formula & space group & theory & remark & result \\
\hline
Sr$_{0.5}$Pb$_{0.5}$Zr$_{0.5}$Sn$_{0.5}$O$_3$–Y$_{0.5}$Bi$_{0.5}$Al$_{0.25}$Sc$_{0.75}$O$_3$ heterointerface, (001) orientation, at the in-plane lattice constant of BiLuO$_3$ & - & an ML model of a dielectric-dependent hybrid + SOC & this method failed a lab check & conduction band lineup (Y$_{0.5}$Bi$_{0.5}$Al$_{0.25}$Sc$_{0.75}$O$_3$ measured from Sr$_{0.5}$Pb$_{0.5}$Zr$_{0.5}$Sn$_{0.5}$O$_3$) -0.22 eV \\
monoclinic Ca$_2$Sm$_3$TaGe$_2$O$_{15}$ & P2/c & ML-r2SCAN meta-GGA & - & shear modulus G 55 GPa \\